Estimates for ideal, clean interfaces

Task: estimate the estimated r²SCAN+rVV10 result for the monoclinic MoO2(010)/Al(111) interface.
Answer: work of separation 2.6 J m-2

Q: What does estimated r²SCAN+rVV10 give for the Hf2Ge(101)/t-ZrO2(100) interface (remark: this method failed a lab check: work of separation)?
A: The work of separation is 1.8 J m-2.

Task: estimate the estimated r²SCAN+rVV10 result for Pm-3m RuAl(110) on I-4 Ni3P(110).
Answer: work of separation 3.5 J m-2

Q: What does estimated r²SCAN+rVV10 give for the HfGe2(010)/ZnGa2Te4(100) interface (remark: this method failed a lab check: work of separation)?
A: The work of separation is 0.9 J m-2.

Task: estimate the estimated r²SCAN+rVV10 result for Pm-3n Nb3Au(111) on R-3m Ca2PI(0001) (remark: this method failed a lab check: work of separation).
Answer: work of separation 0.6 J m-2

Q: What does estimated r²SCAN+rVV10 give for the Ti3Al(0001)/BP(111)B interface (remark: this method failed a lab check: work of separation)?
A: The work of separation is 2.8 J m-2.

Task: estimate the estimated r²SCAN+rVV10 result for the Ti8C5(0001)/TaSe3(10-1) interface.
Answer: work of separation 2.7 J m-2

Q: What does estimated r²SCAN+rVV10 give for P42/mnm MoO2(101) on Pm-3m Ni3Si(111)?
A: The work of separation is 2.2 J m-2.

Q: What does estimated r²SCAN+rVV10 give for the SmSI(0001)/CuCl(100) interface?
A: The work of separation is 0.3 J m-2.

Task: estimate the estimated r²SCAN+rVV10 result for the Mo2C(101)/Lu(0001) interface.
Answer: work of separation 4.3 J m-2

Task: estimate the estimated r²SCAN+rVV10 result for P42/mnm ZnF2(101) on R-3m MgCN2(11-20).
Answer: work of separation 1 J m-2

Q: What does estimated r²SCAN+rVV10 give for the Ir(100)/YbHg(111) interface?
A: The work of separation is 3.4 J m-2.